Machine-learning estimates, not calculations

C (100) [Fd-3m] deposited on CaH2 (001) [Pnma] by surrogate r2SCAN+rVV10 -> work of separation (WoS) 2.75 J m-2
Cu(111) on W-ended W2B(001) (CuAl2 structure) by surrogate r2SCAN+rVV10 (remark: this method has passed no lab check, and failed one on pairs that react) -> interfacial cleavage energy 4.38 J m-2
Immm V3B4(110) on Fm-3m ThP(100) by surrogate r2SCAN+rVV10 -> work of separation (WoS) 2.42 J m-2
WSi2 (001) [I4/mmm] deposited on KPrS2 (0001) [R-3m] by surrogate r2SCAN+rVV10 (remark: this method failed a lab check: work of separation) -> work of separation (WoS) 0.28 J m-2